Machine-learning estimates, not calculations

Fd-3m LaRh2(111) on Pm-3m TbHg(110); surrogate r2SCAN+rVV10; separation work: 2.53 J m⁻²
P63/mmc Ta4AlC3(0001) on P63/mmc K3Bi(10-10); surrogate r2SCAN+rVV10 (remark: this method failed a lab check: work of separation); separation work: 1.07 J m⁻²
cubic TaN (100) deposited on Ba<sub>2</sub>CaWO<sub>6</sub> (110); surrogate r2SCAN+rVV10 (remark: this method failed a lab check: work of separation); separation work: 2 J m⁻²
PdCoO<sub>2</sub> (0001) deposited on Cu<sub>2</sub>GeTe<sub>3</sub> (010); surrogate r2SCAN+rVV10; separation work: 2.49 J m⁻²
PtSn (10-10) deposited on monoclinic MoTe<sub>2</sub> (001); surrogate r2SCAN+rVV10; separation work: 0.57 J m⁻²
Pm-3m ZrRu(100) on P63/mcm Mn5Ge3(10-10); surrogate r2SCAN+rVV10; separation work: 3.83 J m⁻²
TiSe (10-10) deposited on cubic ZnS (100); surrogate r2SCAN+rVV10 (remark: this method failed a lab check: work of separation); separation work: 1.3 J m⁻²
SrHg (100) deposited on AgLaOS (102); surrogate r2SCAN+rVV10 (remark: this method failed a lab check: work of separation); separation work: 1.38 J m⁻²